# Output of a DFT surrogate for real and hypothetical materials (not first-principles results)

Calculations on amorphous AsSbTe (atomic ratio As:Sb:Te = 12:5:83) with ML-r²SCAN+D3 (remark: a learned potential made the glass) yield a per-atom formation energy of 0.11 eV atom⁻¹. Calculations on amorphous AsTeS (atomic ratio As:Te:S = 23:7:70) with ML-r²SCAN+D3 (remark: a learned potential made the glass) yield a per-atom formation energy of 0.02 eV atom⁻¹. Calculations on amorphous Si72Ca28 oxide with ML-r²SCAN (remark: a learned potential made the glass) yield a per-atom formation energy of -3.04 eV atom⁻¹. Calculations on amorphous Si–La–O (29.4 at.% Si, 4.8 at.% La and 65.9 at.% O) with ML-r²SCAN (remark: a learned potential made the glass) yield a per-atom formation energy of -3.03 eV atom⁻¹. With ML-r²SCAN+D3, we obtain for amorphous SiSe (atomic ratio Si:Se = 45:55) (remark: a learned potential made the glass) a per-atom formation energy of -0.30 eV atom⁻¹. With ML-r²SCAN, we obtain for amorphous Ga–Al–La–O (30 at.% Ga, 6.4 at.% Al, 3.6 at.% La and 60 at.% O) (remark: a learned potential made the glass) a per-atom formation energy of -2.53 eV atom⁻¹. With ML-r²SCAN, we obtain for amorphous Si–Sc–La–Mg–O (18.9 at.% Si, 9.6 at.% Sc, 4.8 at.% La, 3.7 at.% Mg and 63 at.% O) (remark: a learned potential made the glass) a per-atom formation energy of -3.24 eV atom⁻¹. Calculations on amorphous GeAsSbSe (atomic ratio Ge:As:Sb:Se = 28:23:7:42) with ML-r²SCAN+D3 (remark: a learned potential made the glass) yield a per-atom formation energy of -0.07 eV atom⁻¹. With ML-r²SCAN, we obtain for amorphous Ta–Si–Mg–O (16.2 at.% Ta, 13.4 at.% Si, 1.6 at.% Mg and 68.8 at.% O) (remark: a learned potential made the glass) a per-atom formation energy of -2.93 eV atom⁻¹. With ML-r²SCAN, we obtain for amorphous Si–Ti–Mg–O (16.2 at.% Si, 15.1 at.% Ti, 3.1 at.% Mg and 65.6 at.% O) (remark: a learned potential made the glass) a per-atom formation energy of -2.95 eV atom⁻¹. Calculations on amorphous La–Al–Si–O–N (17.3 at.% La, 15.6 at.% Al, 9.3 at.% Si, 38.2 at.% O and 19.7 at.% N) with ML-r²SCAN (remark: a learned potential made the glass) yield a per-atom formation energy of -2.64 eV atom⁻¹. Calculations on amorphous Al–Mg–Ti–Si–O (23.1 at.% Al, 12.4 at.% Mg, 3.7 at.% Ti, 2.1 at.% Si and 58.7 at.% O) with ML-r²SCAN (remark: a learned potential made the glass) yield a per-atom formation energy of -3.05 eV atom⁻¹. With ML-r²SCAN, we obtain for amorphous Si–Ta–Y–O (14.4 at.% Si, 11.1 at.% Ta, 7.2 at.% Y and 67.3 at.% O) (remark: a learned potential made the glass) a per-atom formation energy of -3.11 eV atom⁻¹. With ML-r²SCAN, we obtain for amorphous Si–Sc–Y–O (21.1 at.% Si, 10 at.% Sc, 4.7 at.% Y and 64.2 at.% O) (remark: a learned potential made the glass) a per-atom formation energy of -3.22 eV atom⁻¹. Calculations on amorphous Y–Ga–Al–O (25.2 at.% Y, 7.6 at.% Ga, 7.2 at.% Al and 60 at.% O) with ML-r²SCAN (remark: a learned potential made the glass) yield a per-atom formation energy of -3.30 eV atom⁻¹. Calculations on amorphous Si–La–O–N (29.8 at.% Si, 6.5 at.% La, 52.2 at.% O and 11.5 at.% N) with ML-r²SCAN (remark: a learned potential made the glass) yield a per-atom formation energy of -2.67 eV atom⁻¹. Calculations on amorphous GeSiSbTeSe (atomic ratio Ge:Si:Sb:Te:Se = 28:5:11:48:8) with ML-r²SCAN+D3 (remark: a learned potential made the glass) yield a per-atom formation energy of 0.01 eV atom⁻¹. With ML-r²SCAN+D3, we obtain for amorphous Si13As25Ga4Se58 (remark: a learned potential made the glass) a per-atom formation energy of -0.20 eV atom⁻¹. Calculations on amorphous Sr–Si–Al–O (18.5 at.% Sr, 16.9 at.% Si, 4.8 at.% Al and 59.7 at.% O) with ML-r²SCAN (remark: a learned potential made the glass) yield a per-atom formation energy of -3.17 eV atom⁻¹. Calculations on amorphous Si19Sb11Se70 with ML-r²SCAN+D3 (remark: a learned potential made the glass) yield a per-atom formation energy of -0.28 eV atom⁻¹. With ML-r²SCAN, we obtain for amorphous Si–Ti–O–N (29.3 at.% Si, 7.8 at.% Ti, 40.3 at.% O and 22.6 at.% N) (remark: a learned potential made the glass) a per-atom formation energy of -2.18 eV atom⁻¹. With ML-r²SCAN, we obtain for amorphous Si93Mg7 oxide (remark: a learned potential made the glass) a per-atom formation energy of -2.91 eV atom⁻¹. With ML-r²SCAN, we obtain for amorphous Si–Al–O–N (29.6 at.% Si, 5.6 at.% Al, 58.9 at.% O and 5.8 at.% N) (remark: a learned potential made the glass) a per-atom formation energy of -2.73 eV atom⁻¹. Calculations on amorphous As59Te31Se10 with ML-r²SCAN+D3 (remark: a learned potential made the glass) yield a per-atom formation energy of 0.11 eV atom⁻¹.